Machine-learning estimates, not calculations

* Cu2GeTe3(101) [Imm2]/Y2C(0001) [R-3m]: estimated r2SCAN+rVV10 ideal work of separation (W_sep) 2.23 J/m^2
* Co(0001) [P6_3/mmc]/BaMoO4(101) [I4_1/a]: estimated r2SCAN+rVV10 (remark: this method failed a lab check: work of separation) ideal work of separation (W_sep) 0.6 J/m^2
* PtSi(100) [Pnma]/MnF2(101) [P4_2/mnm]: estimated r2SCAN+rVV10 (remark: this method failed a lab check: work of separation) ideal work of separation (W_sep) 0.94 J/m^2
* GaAs(110) [F-43m]/Li2O(111) [Fm-3m]: estimated r2SCAN+rVV10 ideal work of separation (W_sep) 0.28 J/m^2
* BeO(10-10) [P6_3mc]/NbBO4(110) [I4_1/amd]: estimated r2SCAN+rVV10 ideal work of separation (W_sep) 0.54 J/m^2
* Ru(0001) [P6_3/mmc]/KNdTe2(0001) [R-3m]: estimated r2SCAN+rVV10 (remark: this method failed a lab check: work of separation) ideal work of separation (W_sep) 0.5 J/m^2
* Tb(0001) [P6_3/mmc]/LaRu2(111) [Fd-3m]: estimated r2SCAN+rVV10 ideal work of separation (W_sep) 2.99 J/m^2
* TaAs2(20-1) [C2/m]/HgCdO2(11-1) [C2/m]: estimated r2SCAN+rVV10 (remark: this method failed a lab check: work of separation) ideal work of separation (W_sep) 1.57 J/m^2
* HfRu(110) [Pm-3m]/Cr5B3(101) [I4/mcm]: estimated r2SCAN+rVV10 ideal work of separation (W_sep) 4.85 J/m^2
* NbGe2(10-10) [P6_222]/Fe2B(101) [I4/mcm]: estimated r2SCAN+rVV10 ideal work of separation (W_sep) 3.43 J/m^2
* Ni3N(0001) [P6_322]/CaGeN2(001) [I-42d]: estimated r2SCAN+rVV10 (remark: this method failed a lab check: work of separation) ideal work of separation (W_sep) 2.71 J/m^2
* Cmcm Hf3AlN(001) on I41md NbP(101): estimated r2SCAN+rVV10 ideal work of separation (W_sep) 4.71 J/m^2
* B-ended aluminium diboride-type MgB2(0001) with a Cu(001) overlayer: estimated r2SCAN+rVV10 (remark: this method has passed no lab check, and failed one on pairs that react) separation work 4.16 J/m^2
* BaNiF6(11-20) [R-3m]/SiO2(101) [I-42d]: estimated r2SCAN+rVV10 ideal work of separation (W_sep) 1.31 J/m^2
* I4/mcm Ta5Si3(110) on P4/mmm PdHg(101): estimated r2SCAN+rVV10 ideal work of separation (W_sep) 3.21 J/m^2
* BaAu2P4(001) [Fddd]/BaAgP(10-10) [P6_3/mmc]: estimated r2SCAN+rVV10 ideal work of separation (W_sep) 1.04 J/m^2
* Ta(100) [Im-3m]/ZnO(11-20) [P6_3mc]: estimated r2SCAN+rVV10 (remark: this method failed a lab check: work of separation) ideal work of separation (W_sep) 3.07 J/m^2
* Zr3Te(110) [I-4]/NbN(10-10) [P-6m2]: estimated r2SCAN+rVV10 ideal work of separation (W_sep) 3.78 J/m^2
* Ag(110) [Fm-3m]/BaO(100) [Fm-3m]: estimated r2SCAN+rVV10 (remark: this method failed a lab check: work of separation) ideal work of separation (W_sep) 0.73 J/m^2
* Pt(111) [Fm-3m]/HoMg(100) [Pm-3m]: estimated r2SCAN+rVV10 ideal work of separation (W_sep) 4.75 J/m^2
* Fe2P-type Pd2Si(0001) with a Zr(0001) overlayer: estimated r2SCAN+rVV10 (remark: this method has passed no lab check, and failed one on pairs that react) separation work 3.8 J/m^2
* Pm-3m CsHgF3(110) on Fm-3m CaF2(110): estimated r2SCAN+rVV10 ideal work of separation (W_sep) 0.71 J/m^2
* LaOF(100) [P4/nmm]/Sr2NI(0001) [R-3m]: estimated r2SCAN+rVV10 ideal work of separation (W_sep) 0.21 J/m^2
* LaAlO3(01-12) [R-3c]/ZnS(100) [F-43m]: estimated r2SCAN+rVV10 ideal work of separation (W_sep) 1.61 J/m^2
* CaAg(010) [Cmcm]/MoO2(001) [P4_2/mnm]: estimated r2SCAN+rVV10 ideal work of separation (W_sep) 2 J/m^2
* I4/mmm In(101) on Im-3m V(110): estimated r2SCAN+rVV10 ideal work of separation (W_sep) 2.8 J/m^2
* LaRh(010) [Cmcm]/Ca4As2O(001) [I4/mmm]: estimated r2SCAN+rVV10 (remark: this method failed a lab check: work of separation) ideal work of separation (W_sep) 0.93 J/m^2
* BaAgP(0001) [P6_3/mmc]/MgGeO3(110) [C2/c]: estimated r2SCAN+rVV10 ideal work of separation (W_sep) 0.61 J/m^2
* BeO(10-10) [P6_3mc]/Mg2Si(110) [Fm-3m]: estimated r2SCAN+rVV10 ideal work of separation (W_sep) 1.31 J/m^2
* TbZn(111) [Pm-3m]/CaI2(0001) [P-3m1]: estimated r2SCAN+rVV10 (remark: this method failed a lab check: work of separation) ideal work of separation (W_sep) 0.5 J/m^2
* Fm-3m Au(100) on Im-3m Ra(110): estimated r2SCAN+rVV10 ideal work of separation (W_sep) 2.09 J/m^2
* Mo(100) [Im-3m]/WTe2(001) [Pmn2_1]: estimated r2SCAN+rVV10 ideal work of separation (W_sep) 1.87 J/m^2